These calculated values have been blurred a little, so none is exact

Q: What does approximate HSE06 give for a defect pair of Y incorporated on the Hf sublattice and Si incorporated on the Hf sublattice in baddeleyite-type hafnium oxide?
A: The E_bind for (Si_Hf–Y_Hf)⁰ formed from Si_Hf¹⁺ + Y_Hf¹⁻ (energy cost of separating the pair) is 0.56 eV.